Rough figures, taken from calculations and perturbed at random

Crystal	Symmetry	Case	Functional	Remark	Result
SnO2	-	interstitial Al atom in the +3 charge state, rutile	approximate HSE06	-	rate-limiting migration barrier (along [0 0 1]) 0.47 eV
crystalline InGaZnO4, with Ga and Zn ordered in rows	-	+1 state of mobile interstitial K	approximate r2SCAN	r2SCAN's barrier changed by -0.36 eV from the smaller supercell to the larger, so it may not be converged in the cell's size; In r2SCAN a form with the displaced host atom further from the guest, or the host further rearranged, lies up to 0.2 eV below the lowest compact form	long-range migration barrier (along [0 1 0]) 0.86 eV
germanium	-	S in interstitial configuration carrying total charge 0	approximate r2SCAN	-	migration barrier (in all three dimensions) 0.93 eV
SiC	F-43m	Cu on interstitial sites in the +1 charge state, 3C	approximate r2SCAN	-	long-range migration barrier (in all three dimensions) 1.65 eV